Estimated by a model fitted to DFT

When Si on C's site next to interstitial Na in 4H-SiC [P63mc] is calculated with ML-HSE06, the binding energy (positive if they attract) (between neutral defects) is 0.27 eV.
When W diffusing interstitially in Al2O3 [R-3c] (corundum, 6+ charge state) is calculated with ML-r²SCAN, the migration barrier is 4.24 eV.
When Hf-site In paired with vanadium at an interstitial site in m-HfO2 is calculated with ML-predicted HSE06, the binding energy (positive if they attract) (In_Hf(-1) + vanadium_i(0) → In_Hf–vanadium_i(-1)) is 0.29 eV.